Machine-learning estimates, not calculations

surrogate r2SCAN run on silicon, Zr_int in charge state +2 finished: rate-limiting migration barrier = 1.83 eV
ML-HSE06 run on monoclinic HfO2, N substituting for O next to the Ni interstitial (remark: shallow levels aren't counted) finished: transition level above valence band (+6/+5) = 0.67 eV
estimated HSE06 run on SiC in P63mc, Sr_Si bound to a nearest-neighbour Si vacancy in the +2 charge state, 4H finished: rate-limiting migration barrier = 5.2 eV
ML-estimated HSE06 run on hexagonal La2O3, Ba at a site normally held by La paired with the Be-on-La substitution at nearest-neighbour distance finished: binding energy (attraction positive) for Ba_La(-1) + Be_La(+1) → Ba_La–Be_La(0) = 0.76 eV
surrogate HSE06 run on YF3 in Pnma, Be atom at an interstitial site, q = +2, orthorhombic finished: diffusion barrier = 0.81 eV
ML-estimated HSE06 run on wurtzite GaN, Hf_Ga-Co_i complex finished: E_B (neutral) = -0.15 eV
surrogate HSE06 run on cuprite Cu2O, nearest-neighbour pair of Cl at an interstitial site and Cl on the O sublattice finished: energy released by the reaction Cl_O(+1) + Cl_i(0) → Cl_O–Cl_i(+1) = 0.35 eV
ML-estimated HSE06 run on α-Al2O3, nearest-neighbour pair of Te substituting for O and the Fe-on-Al substitution (remark: shallow levels aren't counted) finished: charge transition level (+1/0) below the conduction band minimum = 5.67 eV